Neural-network predictions (not first-principles results)

Calculations on the neutral V(O) defect in Tb4Er9Al15O42 (terbium erbium aluminum oxide) in No. 6 (at the O-rich extreme) with ML-r²SCAN yield an E_f of 6.86 eV. Calculations on the orthorhombic GeS(100)/monoclinic Ba3As14(010) interface with ML-r2SCAN+rVV10 with HSE06 band edges yield a ΔEv (GeS relative to Ba3As14) of 0.42 eV. With ML-r2SCAN+rVV10, we obtain for P-6m2 MoP(10-10) on P31c Ti3As4(10-10) (remark: this method failed a lab check) a work per unit area to separate the interface into two free surfaces of 1.81 J m-2. With ML-r²SCAN, we obtain for the (111) surface of MgF2 (magnesium fluoride) in No. 61 a surface energy γ of 0.77 J m-2.